Q: What does ML-DD-RSH-CAM give for H in an interstitial position (Hᵢ) in potassium metaphosphate (KPO₃) in P2₁/c (remark: further charges may be stable)?
A: The transition level above valence band (+1/0) is 6.91 eV.

Q: What does ML-r²SCAN with HSE06 band edges give for La on Ba's site in BaMoO4 in I41/a (remark: further charges may be stable)?
A: The transition level above valence band (+1/0) is 4.47 eV.

Task: estimate the ML-DD-RSH-CAM result for H in an interstitial position (Hᵢ) in PtSnSe in Pca2₁ (remark: further charges may be stable).
Answer: transition level above valence band (+1/0) 0.54 eV

Q: What does ML-r²SCAN with HSE06 band edges give for a native Hf interstitial (Hfᵢ) in Hf₂TiO₆ in P321 (remark: further charges may be stable)?
A: The transition level above valence band (+1/0) is 4.24 eV.

Task: estimate the ML-HSE06 result for a native S interstitial (Sᵢ) in Mg₂Ga₃BiS₈ in P3̄ (remark: further charges may be stable).
Answer: transition level above valence band (+1/0) 0.55 eV

Q: What does ML-r²SCAN with HSE06 band edges give for Ni on Zn's site in Zn4Se3S in R3m (remark: further charges may be stable)?
A: The transition level above valence band (+1/0) is 0.19 eV.

Q: What does ML-HSE06 give for a C vacancy (V_C) in barium triflate (BaC₂S₂O₆F₆) in C2/c (remark: further charges may be stable)?
A: The transition level above valence band (+1/0) is 1.39 eV.

Task: estimate the ML-DD-RSH-CAM result for Cl replacing Se (Cl_Se) in InSiSe₃ in P3̄1m (remark: further charges may be stable).
Answer: transition level above valence band (+1/0) 1.87 eV

Q: What does ML-DD-RSH-CAM give for a native Al interstitial (Alᵢ) in aluminum antimonide (AlSb) (remark: further charges may be stable)?
A: The transition level above valence band (+1/0) is 1.79 eV.

Q: What does ML-HSE06 give for Al replacing Zn (Al_Zn) in SrZn₂O₃ in Immm (remark: further charges may be stable)?
A: The transition level above valence band (+1/0) is 3.01 eV.

Q: What does ML-DD-RSH-CAM give for Li replacing Zn (Li_Zn) in zinc sulphide (ZnS) in P3m1 (remark: further charges may be stable)?
A: The transition level above valence band (+1/0) is 0.39 eV.

Q: What does ML-HSE06 give for antisite Se on the Zr sublattice (Se_Zr) in Sr₃ZrSe₅ in P2₁/c (remark: further charges may be stable)?
A: The transition level above valence band (+1/0) is 0.33 eV.